Output of a DFT surrogate for real and hypothetical materials (not simulated directly).

With ML-r2SCAN+rVV10, we obtain for the Co₃O₄(100) (Fd-3m)/TaP(001) (I4₁md) interface (remark: this method failed a lab check) a work of separation of 5.10 J/m².

Calculations on the Nb₃Si₂(100) (P4/mbm)/Pd₂Si(11-21) (P-62m) interface with ML-r2SCAN+rVV10 (remark: this method failed a lab check) yield a work of separation of 3.53 J/m².